Machine-learning estimates, not calculations

[ML-DFT-HSE06] zinc-blende GaSb (F-43m), Li on Ga's site next to Zn on Ga's site: binding energy (positive if they attract) (between neutral defects) = -0.08 eV
[ML-estimated DFT-HSE06] wurtzite zinc monoxide (P6_3mc, no. 186), gallium–tin defect pair (Ga_Zn–Sn_Zn): binding energy (positive if they attract) (between neutral defects) = -0.05 eV
[estimated DFT-HSE06] baddeleyite-type hafnium dioxide, copper–sodium defect pair (Cu_i–Na_i): binding energy (positive if they attract) (between neutral defects) = 1.43 eV
[ML-predicted DFT-HSE06] cubic diamond (carbon), indium–carbon defect pair (In_C–C_i): binding energy (positive if they attract) (In_C(-1) + C_i(0) → In_C–C_i(-1)) = 2.05 eV
[ML-DFT-HSE06] zincblende SiGe, barium–carbon defect pair (Ba_Ge–C_Si), atomically ordered alloy: binding energy (positive if they attract) (Ba_Ge(-2) + C_Si(0) → Ba_Ge–C_Si(-2)) = 1.1 eV
[ML-predicted DFT-HSE06] Cu2O (Pn-3m), Cl on O's site next to N on O's site: binding energy (positive if they attract) (Cl_O(-1) + N_O(-1) → Cl_O–N_O(-2)) = -0.34 eV
[ML-predicted DFT-HSE06] wurtzite AlN (P63mc), Se on N's site next to Ti on Al's site: binding energy (positive if they attract) (Se_N(0) + Ti_Al(-1) → Se_N–Ti_Al(-1)) = 1.13 eV
[ML-estimated DFT-HSE06] c-indium sesquioxide, beryllium–oxygen defect pair (Be_i–O_i): binding energy (positive if they attract) (Be_i(+2) + O_i(-2) → Be_i–O_i(0)) = 2.45 eV
[ML-predicted DFT-HSE06] zinc telluride (ZnTe) (F-43m, no. 216), silver–tellurium defect pair (Ag_Zn–Te_i): binding energy (positive if they attract) (Ag_Zn(-1) + Te_i(+1) → Ag_Zn–Te_i(0)) = 0.58 eV
[estimated DFT-HSE06] beta-Ga2O3 (C2/m), In on Ga's site next to interstitial vanadium (V, which isn't a vacancy): binding energy (positive if they attract) (between neutral defects) = 0.16 eV
[surrogate DFT-HSE06] alpha-Al2O3 (R-3c), Si on Al's site next to Sr on Al's site: binding energy (positive if they attract) (Si_Al(-3) + Sr_Al(-1) → Si_Al–Sr_Al(-4)) = -0.21 eV
[ML-predicted DFT-HSE06] indium gallium zinc oxide (InGaZnO4) (P2/m, no. 10), yttrium–oxygen defect pair (Y_In–O_i), atomically ordered alloy: binding energy (positive if they attract) (Fermi level at mid-gap) = 0.32 eV
[estimated DFT-HSE06] hexagonal gallium mononitride, zinc–iron defect pair (Zn_Ga–Fe_i): binding energy (positive if they attract) (Zn_Ga(-1) + Fe_i(+1) → Zn_Ga–Fe_i(0)) = 0.87 eV
[ML-DFT-HSE06] diamond cubic elemental silicon (Fd-3m, no. 227), fluorine–lithium defect pair (F_i–Li_i): binding energy (positive if they attract) (F_i(-1) + Li_i(+1) → F_i–Li_i(0)) = 0.89 eV
[ML-predicted DFT-HSE06] anatase titanium(IV) oxide, fluorine–zirconium defect pair (F_O–Zr_Ti): binding energy (positive if they attract) (between neutral defects) = -0.09 eV
[surrogate DFT-HSE06] hexagonal lanthanum(III) oxide, nitrogen–nitrogen defect pair (N_O–N_i): binding energy (positive if they attract) (N_O(-1) + N_i(+1) → N_O–N_i(0)) = 1.13 eV
[surrogate DFT-HSE06] CuAu-I ordered InGaAs2 (P-4m2, no. 115), molybdenum–vacancy defect pair (Mo_In–Va_In), atomically ordered alloy: binding energy (positive if they attract) (Mo_In(0) + v_In(-2) → Mo_In–v_In(-2)) = 0.61 eV
[ML-estimated DFT-HSE06] 2H-MoS2 (P63/mmc), C on S's site next to Sc on Mo's site: binding energy (positive if they attract) (C_S(0) + Sc_Mo(-1) + h⁺ → C_S–Sc_Mo(0)) = 0.67 eV
[ML-estimated DFT-HSE06] tetragonal SrTiO3 (I4/mcm), Fe on Sr's site next to Mg on Sr's site: binding energy (positive if they attract) (between neutral defects) = -0.01 eV
[ML-predicted DFT-HSE06] monoclinic ZrO2 (P21/c), Ca on Zr's site next to W on Zr's site: binding energy (positive if they attract) (Ca_Zr(-2) + W_Zr(+2) → Ca_Zr–W_Zr(0)) = 1.1 eV
[ML-DFT-HSE06] 4H-carborundum, vanadium at the silicon position adjacent to zirconium at the silicon position: binding energy (positive if they attract) (vanadium_Si(0) + Zr_Si(0) → vanadium_Si–Zr_Si(0)) = 0.28 eV
[surrogate DFT-HSE06] zincblende gallium monoarsenide (F-43m, no. 216), aluminum–nitrogen defect pair (Al_Ga–N_i): binding energy (positive if they attract) (Al_Ga(0) + N_i(0) → Al_Ga–N_i(0)) = 0.33 eV
[ML-estimated DFT-HSE06] HfSiO4 (I41/amd), Se on O's site next to Sr on Hf's site: binding energy (positive if they attract) (Se_O(+2) + Sr_Hf(0) → Se_O–Sr_Hf(+2)) = 3.03 eV
[ML-DFT-HSE06] rutile tin(IV) oxide, lanthanum–nitrogen defect pair (La_Sn–N_O): binding energy (positive if they attract) (between neutral defects) = 0.5 eV